Machine-learning estimates, not calculations

We ran ML-estimated HSE06 on Ag at a site normally held by Zn directly beside one Na atom in place of a host Zn atom in zinc-blende ZnS and found that its neutral complex dissociation energy is 0.55 eV.
We ran estimated HSE06 on the nearest-neighbour pair of an interstitial H atom and one Ca atom in place of a host Be atom in wurtzite BeO (P63mc) and found that its binding energy (positive if they attract) (Ca_Be(-2) + H_i(-1) → Ca_Be–H_i(-3)) is -0.05 eV.
We ran ML-HSE06 on a complex of Cl substituting for C and a Co atom at an interstitial site in 3C-SiC and found that its pair binding energy at total charge +3 is -0.95 eV.
When Se at a site normally held by Si directly beside the Co interstitial in silicon is calculated with surrogate HSE06, the binding energy (Fermi level at the valence band's top) is -0.76 eV.
When Na on In's site next to Zn on In's site in bixbyite In2O3 is calculated with ML-estimated HSE06, the complex binding energy, Na_In(0) + Zn_In(+1) → Na_In–Zn_In(+1) is 1.31 eV.
We ran ML-predicted HSE06 on a complex of an extra, interstitial Cl atom and a Mn atom at an interstitial site in MgO (Fm-3m) and found that its pair binding energy (Cl_i(-1) + Mn_i(+1) → Cl_i–Mn_i(0)) is 1.19 eV.
We ran ML-predicted HSE06 on Na replacing an Al atom next to the Al vacancy in w-AlN and found that its binding energy (positive if they attract) (Na_Al(-1) + v_Al(0) → Na_Al–v_Al(-1)) is 1.26 eV.
We ran ML-HSE06 on a single Ga vacancy as a nearest neighbour of one La atom in place of a host Ga atom in wurtzite GaN and found that its neutral binding energy is 1.31 eV.
We ran estimated HSE06 on a nearest-neighbor pair of interstitial Cu and La at a Zr site in Hf0.5Zr0.5O2 in hafnia's polar orthorhombic form, with Hf and Zr in alternate (001) planes and found that its binding energy for all-neutral constituents is 4.58 eV.
We ran ML-HSE06 on a nearest-neighbor pair of Sn at an Al site and substitutional Ga on the O sublattice in rhombohedral LaAlO3 and found that its binding energy of the +4 complex is -0.2 eV.
We ran surrogate HSE06 on a nearest-neighbor pair of tungsten in place of one hafnium atom and rhenium replacing a hafnium atom in monoclinic HfO2 and found that its fixed-charge binding energy (q = +5) is -1.11 eV.
We ran surrogate HSE06 on a nearest-neighbor pair of Sn at a Mo site and F on the S site in bulk 2H-MoS2 and found that its binding energy (positive if they attract) (Fermi level at the conduction band's bottom) is 0.68 eV.
We ran surrogate HSE06 on Nb substituting for Ti immediately neighbouring substitutional As on the O site in anatase TiO2 (I41/amd) and found that its neutral-state association energy is 1.41 eV.
We ran surrogate HSE06 on the Li_Ga-Te_P pair in zinc-blende GaP (F-43m) and found that its binding energy evaluated at the valence band's top is 0.8 eV.
When Li occupying one Si site immediately neighbouring one F atom in an interstitial position in α-quartz SiO2 (P3221) is calculated with ML-estimated HSE06, the charge-neutral pair binding energy is 2.45 eV.
We ran ML-predicted HSE06 on the C_O substitutional defect with W on the Ga sublattice as its nearest neighbour in monoclinic Ga2O3 and found that its binding energy (positive if they attract) (C_O(+4) + W_Ga(+1) → C_O–W_Ga(+5)) is -1.37 eV.